Neural-network predictions for real and hypothetical materials (not simulated directly).

compound	space group	method	result
tetragonal Ba$_4$As$_2$O(001) deposited on tetragonal Ba$_4$Sb$_2$O(001)	-	ML-r2SCAN+rVV10 with HSE06 band edges	E$_v$(Ba$_4$As$_2$O) - E$_v$(Ba$_4$Sb$_2$O) -0.22 eV
Ge$_4$SiO$_4$Se$_6$	#82	ML-r2SCAN	enthalpy of formation -1.06 eV per atom
K$_3$CuMg$_2$Sr$_2$O$_8$	#29	ML-r2SCAN+rVV10	K$_0$ 67 GPa
orthorhombic MgTe$_2$O$_5$(110) deposited on zinc-blende beryllium telluride (110)	-	ML-r2SCAN+rVV10 with HSE06 band edges	E$_v$(MgTe$_2$O$_5$) - E$_v$(BeTe) -1.61 eV